These calculated values have been blurred a little, so none is exact.

Based on approximate r2SCAN, the metastable (+/0) CTL above the VBM for Ba on Hf's site next to a vacancy of O in monoclinic HfO2 (P21/c) is estimated at 0.08 eV.
Evaluating the metastable (2+/+) CTL above the VBM for a C-site vacancy paired with H at an interstitial site in 4H-SiC (P6₃mc, No. 186) with approximate HSE06 gives 1.21 eV.
In approximate PBE0, the metastable (0/-) CTL above the VBM associated with a Ge dopant on a Ga site paired with a Ga-site vacancy in monoclinic Ga₂O₃ is about 1.63 eV.
The predicted metastable (+/0) CTL above the VBM for Al on Ga's site next to S on O's site in β-Ga2O3 (C2/m), using approximate r2SCAN, is about 0.05 eV.
Estimated metastable (4-/5-) CTL above the VBM for Ta on Hf's site next to interstitial H in HfO2 (Pca21) (remark: some electrons of Ta_Hf–H_i(-5) may be the host's own) (approximate HSE06): about 5.7 eV.
Going by approximate HSE06, the metastable (+/0) CTL above the VBM for a Mg dopant on a Si site paired with a Si-on-C antisite defect in 4H-SiC should be 0.27 eV.
The approximate r2SCAN result for the metastable (-/2-) CTL above the VBM of an Al dopant on a Hf site paired with F at an interstitial site in baddeleyite-type HfO₂ (remark: Al_Hf–F_i can rearrange into a lower defect) is about 1.24 eV.
According to approximate r2SCAN, the metastable (2-/3-) CTL above the VBM for a F dopant on an O site in wurtzite BeO (remark: some electrons of F_O(-3) may be the host's own) equals about 7.5 eV.
Entry for Ba on Hf's site next to Lu on Hf's site in monoclinic HfO2 (P21/c): approximate HSE06 metastable (2-/3-) CTL above the VBM = 1.90 eV.
